We used a machine-learned model to estimate what the named method would give for every value below; these are not calculations or measurements. Some random noise has been added.

With the estimated r2SCAN+rVV10 functional, the film-substrate work of separation (including relaxation, with the impurity remaining on the surface where it is more stable) for the cobalt(0001)-on-yttrium oxyfluoride (0001) interface carrying hydrogen at 1/2 monolayer coverage (remark: this method failed a lab check: a work of adhesion's change between two substrates) works out to about 0.4 J/m².
If estimated r2SCAN meta-GGA is used for the tin(100)/molybdenum dioxide (100) stack with 4.6e14 boron atoms per square centimetre between the layers (remark: not checked against measurements), the resulting separation energy per unit area (after relaxation, impurity kept on the side that minimizes the energy) is 0.95 J/m².
System: the indium(101)/tetragonal zirconia-type zirconia(101) interface after the addition of 0.75 ML of hydrogen (remark: this method failed a lab check: a work of adhesion's change between two substrates); functional: estimated r2SCAN+rVV10; work of separation (relaxed, with the impurity staying on whichever surface gives the lower energy): 0.34 J/m².
Here the relaxed work of separation (impurity left on the energetically preferred surface) for molybdenum(110) in contact with rutile-type silica(100) across an interface containing hydrogen at a dose of 1.5e14 cm^-2 (remark: this method failed a lab check: a work of adhesion's change between two substrates) is given by estimated r2SCAN+rVV10 as 0.9 J/m².
Estimated r2SCAN+rVV10 | the silver(111)-on-B-terminated titanium diboride (0001) interface carrying hydrogen at an areal density of 14.4 nm^-2 (remark: this method has passed no lab check, and failed one on pairs that react) | interfacial work of separation (both surfaces relaxed, impurity retained by the one that binds it more strongly) | about 0.52 J/m²
If estimated r2SCAN meta-GGA is used for the silver(001)/ditungsten carbide (111) stack with 11.2 carbon atoms per square nanometre between the layers (remark: not checked against measurements), the resulting work of separation (relaxed separated slabs minus the joined interface, per unit area, with the impurity on its preferred side) is 1.07 J/m².
Within the estimated r2SCAN meta-GGA approximation, the relaxed work of separation (cost per unit area of detaching the film, with the impurity on the more favourable face) for sodium chloride (001) covered first with 5.8 chlorine atoms per square nanometre and then with tantalum(110) (remark: not checked against measurements) takes the value 0.10 J/m².
Method: estimated r2SCAN meta-GGA; property: relaxed adhesion energy (work per area to split the interface, minimized over which surface keeps the impurity); structure: an overlayer of CuPd(110) on lead fluoride (111) with 12.5 atoms of sulfur per square nanometre at the buried interface (remark: not checked against measurements); value: 0.00 J/m².
When a layer of potassium(110) on a substrate of N-terminated ditantalum nitride (0001) with magnesium at a dose of 1.7e14 cm^-2 sandwiched between them (remark: not checked against measurements) is treated with estimated r2SCAN meta-GGA, the relaxed separation work is about 1.1 J/m².
